Rough figures, taken from calculations and perturbed at random.

Going by approximate PBE0, the donor level (0/+) above E_v for the N-La pair (N_O–La_Zr) in zircon-type ZrSiO₄ should be 1.5 eV.
If approximate r²SCAN is used for the Ir Σ5(210) GB with interstitial B (site 1) and substitutional Cl (large-volume site), the resulting grain boundary segregation energy per defect is about -1.97 eV.
Approximate r2SCAN+rVV10 with HSE06 band edges E_F − E_v at the interface for I4/mcm Ta2Si(101) on I41/amd BaCu2O2(112) (remark: this method failed a lab check: a barrier's change between two metals on one substrate): 2.34 eV.
Modelling the Mn-Mg pair (Mn_Ga–Mg_Ga) in wurtzite GaN with approximate HSE, one finds that the double acceptor level (2-/-) above E_v is about 1.9 eV.
For the Si-S pair (Si_B–S_N) in c-BN, the pair binding energy for neutral defects (positive means attraction) at the approximate HSE level of theory is 0.43 eV.
In the approximate r2SCAN+rVV10 with HSE06 band edges description of a PbI₂/PtO₂ van der Waals heterostructure, the conduction band lineup (PbI₂ measured from PtO₂) is 0.40 eV.
Here the E_mig for 3D diffusion for interstitial Ca diffusion in zincblende BN (F4̄3m, no. 216, 2+ charge state) (remark: In r2SCAN a form with the displaced host atom further from the guest, or the host further rearranged, lies up to 0.3 eV below the lowest compact form) is given by approximate HSE as 2.32 eV.
In the approximate HSE description of interstitial Mn diffusion in zincblende GaP (F4̄3m, no. 216, 2+ charge state, unpaired electrons: 5), the E_mig for 3D diffusion is about 1.20 eV.
Method: approximate r²SCAN; property: pair binding energy for Sc_Hf (q = -1) + Hᵢ (q = -1) -> (Sc_Hf-Hᵢ) (q = -2) (positive means attraction); structure: Sc on Hf's site next to interstitial H in HfO2 (Pca21); value: about 0.36 eV.
At the approximate HSE06 (Ansatz, unrelaxed, k points: 2) level, the Φ_Bn shift for substitutional Ga on Si site 3 of plane 5, with 4 Si nearest neighbors, in wide sample 3 of an amorphous Ti₀.₅₀Si₀.₅₀ contact to Si is 0.34 eV.
Method: approximate r²SCAN; property: migration barrier E_m in the [0 0 1] direction; structure: Al migration by the interstitial mechanism in Si3N4 (P63/m, β-phase, charge +3); value: about 0.30 eV.
For reference, the approximate HSE interface segregation energy with respect to a bulk-like site in Si₀.₅Ge₀.₅ for substitutional Sb on Ge or Si sites at the Si₀.₅Ge₀.₅/Si(001) interface (incorporated dose: 1.69x10^14 at/cm2) (remark: the alloy is an ordered stand-in) is -0.1 eV.
The approximate HSE pair binding energy for neutral defects (positive means attraction) for the vacancy-Y pair (V_O–Y_Hf) in monoclinic HfO₂ (P2₁/c, no. 14) is 4.1 eV.
With the approximate r²SCAN functional, the E_mig for 3D diffusion for interstitial Al diffusion in diamond-cubic Ge (Fd3̄m, no. 227, 1+ charge state) works out to about 1.00 eV.
Note on Ag migration by the interstitial mechanism in CaF2 (Fm-3m, fluorite-type, charge +1) (remark: r2SCAN's barrier changed by -0.33 eV from the smaller supercell to the larger, so it may not be converged in the cell's size): E_mig for 3D diffusion with approximate r²SCAN is about 2.39 eV.
The short answer is that the approximate HSE06 + spin-orbit coupling valence band lineup (In₀.₅Al₀.₅As₀.₉₃₇₅Sb₀.₀₆₂₅ measured from In₀.₄₃₇₅Ga₀.₅₆₂₅As₀.₉₃₇₅Sb₀.₀₆₂₅) for an In₀.₅Al₀.₅As₀.₉₃₇₅Sb₀.₀₆₂₅/In₀.₄₃₇₅Ga₀.₅₆₂₅As₀.₉₃₇₅Sb₀.₀₆₂₅ heterostructure grown on In₀.₆₂₅Ga₀.₃₇₅As(001) is -0.35 eV.
